Surrogate-model predictions

Crystal & Method & Remark & Work of separation [J m-2] \\
\hline
cubic tantalum nitride (100) on a potassium peroxide (110) substrate & ML-estimated r2SCAN+rVV10 & this method failed a lab check: work of separation & 1.66 \\
ZrRh3(100) on a tetragonal yttrium disilicide (101) substrate & ML-estimated r2SCAN+rVV10 & - & 4.99 \\
P-6m2 LiPd(10-10) on Im-3m Mo(100) & ML-estimated r2SCAN+rVV10 & - & 3.54 \\
aluminum(110) on a manganese telluride (10-12) substrate & ML-estimated r2SCAN+rVV10 & this method failed a lab check: work of separation & 0.81 \\
AgYTe2(100) on a beryllium sulfide (110) substrate & ML-estimated r2SCAN+rVV10 & - & 0.54 \\
Fm-3m Co2MnSn(100) on Pm-3m FeRh(110) & ML-estimated r2SCAN+rVV10 & - & 4.06 \\
NbIr(100) on a samarium(0001) substrate & ML-estimated r2SCAN+rVV10 & - & 4.08 \\
titanium disilicide (111) [Fddd] on a nickel(II) sulfide (02-21) substrate & ML-estimated r2SCAN+rVV10 & - & 2.1 \\